# Learned estimates of DFT results for materials that may not exist (not simulated directly)

| Formula | Space group | Case | Functional | E_vac − E_VBM [eV] |
|---|---|---|---|---|
| Ag1 Au1 F9 Fr2 Hg1 | Pmmn, no. 59 | (010) surface plane, from the bulk band edges | ML-DFT-HSE06 | 7.26 |